According to ML-r2SCAN + spin-orbit coupling, monoclinic NbTlO₂F₂ (C2/m, #12) has a conduction spin splitting of 0 meV.
At the ML-r2SCAN + spin-orbit coupling level, β-HBO₂ shows a r2SCAN gap with the coupling of 7.3 eV.